A machine-learned model estimated all of the following values to approximate the stated functional; they are not calculations or measurements. Some random noise has been added.

At the ML-predicted HSE06 level, the interstitial detachment energy (cost of moving the added interstitial far from the cluster, all species neutral) for a monovacancy with one As substituted in its first shell in Si after capturing one O atom in an interstitial position is 2.53 eV.
If you need the neutral complex binding energy for SiGe, ordered as zinc blende (the real alloy is random) with the Mn_Ge substitutional defect sitting right next to substitutional Au on the Ge site, ML-predicted HSE06 gives 0.6 eV.
For the incremental binding energy (separate cluster and interstitial minus the combined complex, all neutral) for the C_i defect bound to a complex of one vacancy and four Ga on adjoining lattice sites in Si, the ML-predicted HSE06 value is 3.8 eV.
The value we adopt for the ML-predicted HSE06 interstitial binding energy (relative to the existing neutral cluster and a distant neutral interstitial, positive if bound) of a monovacancy with one B substituted in its first shell in silicon with the Hf_i defect attached is about 4.82 eV.
Property: neutral-interstitial binding energy; system: the complex formed when the S_i defect joins the Be4V cluster in germanium; ML-predicted HSE06 value: 6.3 eV.
As for C at a site normally held by Si with a single Pt interstitial as its nearest neighbour in SiGe, ordered as zinc blende (the real alloy is random), the association energy (energy released on pairing, with all species neutral) with ML-predicted HSE06 comes out at 0.3 eV.
Q: What is the ML-predicted HSE06 capture energy (drop in energy on adding one neutral interstitial to the neutral cluster) for the complex formed when a single Pt interstitial joins the vacancy-dopant cluster S3V in germanium? A: 2.2 eV.
For the pairing energy (isolated neutral defects minus neutral pair, positive if bound) of a single Cr atom replacing Si and Hf substituting for Si side by side in SiGe, ordered as zinc blende (the real alloy is random), ML-predicted HSE06 yields 0.5 eV.
Question: For the dopant-decorated vacancy In2V in Si after capturing Pt at an interstitial site (remark: all defects neutral), what is the stepwise interstitial binding energy in ML-predicted HSE06? Answer: 3.2 eV.
Turning to an interstitial Ni atom next to a substitutional S atom in germanium, the ML-predicted HSE06 defect-pair binding energy (all species neutral, positive for attraction) amounts to about 1.28 eV.
In this work, the pair binding energy for interstitial Mn immediately neighbouring substitutional Bi on the Si site in SiGe, ordered as zinc blende (the real alloy is random) (remark: all defects neutral) at the ML-predicted HSE06 level is 0.1 eV.
For reference, the ML-predicted HSE06 trapping energy (energy released when the neutral cluster binds one more neutral interstitial) for a cluster of one B substituted next to a vacancy in germanium after capturing one Ti atom in an interstitial position is 4.0 eV.
ML-predicted HSE06 puts the binding energy (energy released when two neutral defects form a neutral pair) for a complex of an interstitial Cu atom and the Ni interstitial at nearest-neighbour separation in SiGe at 0.6 eV.
When an interstitial Zr atom held at a vacancy whose nearest neighbours include four Be in silicon is treated with ML-predicted HSE06, the interstitial detachment energy (cost of moving the added interstitial far from the cluster, all species neutral) is 2.5 eV.
For a vacancy with four Al on neighbouring lattice sites in silicon after capturing one H atom in an interstitial position, the neutral-interstitial binding energy at the ML-predicted HSE06 level of theory is about 1.8 eV.
Estimated pairing energy (isolated neutral defects minus neutral pair, positive if bound) for the first-neighbour pair formed by the Ru_i defect and Ag at a site normally held by Ge in germanium (ML-predicted HSE06): about 1.9 eV.
Note that the ML-predicted HSE06 sequential binding energy (energy with which the preformed neutral cluster holds one further neutral interstitial) for a single Mo interstitial added to the CV complex in Si (Fd-3m) is 3.67 eV.
With exchange and correlation described by ML-predicted HSE06, the total association energy (energy released when the vacancy and all dopants come together, all species neutral) for a complex of one vacancy and two In and one Sb on adjoining lattice sites in Ge is about 3.97 eV.
